{"formula": "monoclinic K2NaMg2H5C4O14", "sg": "P2_1/c, No. 14", "xc": "ML-r2SCAN with spin–orbit coupling", "r2SCAN band gap with spin-orbit coupling [eV]": 5.69}
{"formula": "cubic Sr3PBr3", "sg": "Pm-3m, No. 221", "xc": "ML-r2SCAN with spin–orbit coupling", "r2SCAN band gap with spin-orbit coupling [eV]": 1.79}
{"formula": "tetragonal NaTi2Nb2AgO10", "sg": "I4/m, No. 87", "xc": "ML-r2SCAN with spin–orbit coupling", "r2SCAN band gap with spin-orbit coupling [eV]": 2.11}
{"formula": "hexagonal Ba2TlAlO5", "sg": "P6_3/mmc, No. 194", "xc": "ML-r2SCAN with spin–orbit coupling", "r2SCAN band gap with spin-orbit coupling [eV]": 1.46}
{"formula": "Si9H12N4S", "sg": "P-1", "xc": "ML-r2SCAN with spin–orbit coupling", "r2SCAN band gap with spin-orbit coupling [eV]": 3.06}
{"formula": "orthorhombic KBr2I", "sg": "Pnna, No. 52", "xc": "ML-r2SCAN with spin–orbit coupling", "r2SCAN band gap with spin-orbit coupling [eV]": 2.04}
{"formula": "Ba7SrLi8Zr8H56", "sg": "P1", "xc": "ML-r2SCAN with spin–orbit coupling", "r2SCAN band gap with spin-orbit coupling [eV]": 2.79}
{"formula": "FrY2Cl7", "sg": "Cmmm", "xc": "ML-r2SCAN with spin–orbit coupling", "r2SCAN band gap with spin-orbit coupling [eV]": 4.53}
{"formula": "monoclinic CaGeSe2", "sg": "Pm, No. 6", "xc": "ML-r2SCAN with spin–orbit coupling", "r2SCAN band gap with spin-orbit coupling [eV]": 0.79}
{"formula": "BaLaNaSe3", "sg": "P21/m", "xc": "ML-r2SCAN with spin–orbit coupling", "r2SCAN band gap with spin-orbit coupling [eV]": 2.04}
{"formula": "triclinic Rb3LiCe2Tm4S12", "sg": "P-1, No. 2", "xc": "ML-r2SCAN with spin–orbit coupling", "remark": "4f levels left out", "r2SCAN band gap with spin-orbit coupling [eV]": 1.22}
{"formula": "LiSrB9O15", "sg": "R3c", "xc": "ML-r2SCAN with spin–orbit coupling", "r2SCAN band gap with spin-orbit coupling [eV]": 6.38}